Values estimated by a neural network for real and hypothetical materials.

Calculations on SnO monolayer in contact with Zn(0001) with ML-r2SCAN+rVV10 with HSE06 band edges (remark: this method failed a lab check) yield an n-type Schottky barrier height of 1.63 eV. Calculations on ordered Ta0.5Nb1.5N3 [No. 26] with ML-DFT (PBEsol) yield a formation energy from the elements of -1.12 eV/atom. Calculations on Tl2ZnIn4As4S2 [Cm] with ML-r2SCAN+rVV10 yield an elastic shear modulus of 20.4 GPa. Calculations on the Sn_{Si} defect in Ca2SiSe4 [No. 62] with ML-DD-RSH-CAM (remark: further charges may be stable) yield a (0/+1) CTL above the VBM of 0.81 eV. Calculations on Li2UW2O10 [No. 146] (at 300 K) with ML-r2SCAN meta-GGA yield an isotopically pure lattice thermal conductivity of 3.3 W m⁻¹ K⁻¹. With ML-r2SCAN+rVV10, we obtain for MoSe2(0001) [P63/mmc] covered by Ti2GaC(0001) [P63/mmc] (remark: this method failed a lab check) a work of separation of 2.11 J/m2. Calculations on the Ga2O3(100) [C2/m]/RbCaF3(100) [Pm-3m] interface with ML-r2SCAN+rVV10 with HSE06 band edges yield a barrier height for holes going from Ga2O3 to RbCaF3 of 1.98 eV. Calculations on CrSiSe3 [No. 148] (temperature: 300) with ML-r2SCAN+rVV10 yield a mean κ_lat at 300 K with no phonon–isotope scattering (r2SCAN phonon BTE) of 18.8 W m⁻¹ K⁻¹.